Surrogate-model predictions

ferroelectric orthorhombic HfO2, Fe substituting for Hf and the Zr_Hf substitutional defect side by side; ML-estimated HSE06; binding energy for Fe_Hf(-1) + Zr_Hf(0) → Fe_Hf–Zr_Hf(-1): 0.02 eV
4H-SiC, Al substituting for Si paired with Cl on the C site; estimated HSE06; stabilization energy of the pair in Al_Si(-1) + Cl_C(+1) → Al_Si–Cl_C(0): 1.33 eV